formula & symmetry & system & theory & remark & result \\
\hline
P (phosphorus) & Cmce & dilute Si impurity & ML-r2SCAN+rVV10 & - & solution energy E$_{sol}$ (elemental solute reference) 0.72 eV \\
BaSi contact on Ge(100) & - & - & ML-r2SCAN with HSE06 band edges & this method failed a lab check & electron Schottky barrier 0.47 eV \\
In0.75Ga0.25As0.3125P0.125Sb0.5625/CdSe0.0625Te0.9375 on CdTe(001) & - & - & ML-HSE06 + SOC & this method failed a lab check & conduction band lineup (CdSe$_{0.0625}$Te$_{0.9375}$ measured from In$_{0.75}$Ga$_{0.25}$As$_{0.3125}$P$_{0.125}$Sb$_{0.5625}$) 0.73 eV \\
AlBaGaS$_2$Te$_2$ & C2 & - & ML-HSE06 hybrid DFT & - & predicted E$_g$ 2.63 eV \\
MgMnO$_7$P$_2$ & P$\bar{1}$ & - & ML-HSE06 hybrid DFT & - & predicted E$_g$ 5.68 eV \\
Ge/Al$_{0.625}$Ga$_{0.375}$As$_{0.4375}$P$_{0.5625}$, strained to Si$_{0.5}$Ge$_{0.5}$ (110) & - & - & ML-HSE06 + SOC & this method failed a lab check & valence band lineup (Ge measured from Al$_{0.625}$Ga$_{0.375}$As$_{0.4375}$P$_{0.5625}$) 1.35 eV \\
I4/mmm MoSi2(110) on Pmn21 Te2SO7(010) & - & - & ML-r2SCAN+rVV10 with HSE06 band edges & this method failed a lab check & electron Schottky barrier 0.77 eV \\
O$_{22}$W$_8$Zn$_5$ & P6$_3$/m & O-site Br (Br$_\text{O}$), Δμ at the growth limit of lowest defect ΔH$_f$ & ML-r2SCAN with HSE06 band edges & further charges may be stable & energy of defect formation with the Fermi level at the gap centre 1.85 eV \\
AgMo/amorphous ZrO$_2$ & - & - & ML-r2SCAN meta-GGA & a learned potential made the glass; this method failed a lab check & effective metal work function 3.94 eV \\
Al$_2$Bi$_6$In$_2$P$_3$Sb$_7$ & P$\bar{1}$ & - & ML-HSE06 hybrid DFT & - & low-frequency dielectric constant 21.4 \\
Au$_3$Mg$_2$Zn & R$\bar{3}$m & - & ML-r2SCAN meta-GGA & - & bulk resistivity at room temperature 10.1 μΩ-cm \\
amorphous La73Ti27 oxide & - & - & ML-r2SCAN+rVV10 & a learned potential made the glass & modulus of elasticity 86 GPa \\